# Machine-learning estimates for materials that may not exist

Calculations on non-crystalline In₀.₃₈Sn₀.₂₄Al₀.₁₉Ba₀.₁₉O₁.₅₃ with ML-r²SCAN+rVV10 (remark: a learned potential made the glass) yield a Young's modulus of 90 GPa.
With ML-r2SCAN meta-GGA, we obtain for a neutral v_Cu center in KCu₃WS₄ (space group No. 3) (Cu-rich) a ΔE_f of 0.32 eV.
With ML-r²SCAN+rVV10 with HSE06 band edges, we obtain for the Ta₂Ni(211) (I4/mcm)/KNbO₃(100) (Amm2) interface (remark: this method failed a lab check) an n-SBH of -0.09 eV.
With ML-HSE06 hybrid DFT, we obtain for interstitial F in ZnF2 (space group P42/mnm) (remark: further charges may be stable) a (0/-) defect level above the top of the valence band of 1.66 eV.